# A fitted model's guesses for known or invented materials (not calculations)

crystal; symmetry; theory; Fermi-level density of states [per eV per atom]
Ag15 Mg6 Ti2 Zr1; Cmm2, orthorhombic; ML-r²SCAN; 0.42
B1 La2 Nb7 Si6; Cmcm, orthorhombic; ML-r²SCAN; 0.44
In3 Pd1 Ta12; Pmmm, orthorhombic; ML-r²SCAN; 1.2
Mn1 Ta4 Ti2; P-1, triclinic; ML-r²SCAN; 1.1
Co3 Pt5; P4/mmm, tetragonal; ML-r²SCAN; 0.7
Al13 Au2; P-3m1, trigonal; ML-r²SCAN; 0.34
Ge1 W3; Cmmm, orthorhombic; ML-r²SCAN; 0.38
Se2 Si2 Y5; Cmce, orthorhombic; ML-r²SCAN; 0.7
Cu1 Mo4 Ti1; C2/m, monoclinic; ML-r²SCAN; 0.7
Au9 Fe5 Ga4 Si5; I4cm, tetragonal; ML-r²SCAN; 0.38
Al7 Co6 Ge2 Pb1; P4/nmm, tetragonal; ML-r²SCAN; 0.31
Mg2 Y1 Zn9; R-3m, rhombohedral; ML-r²SCAN; 0.28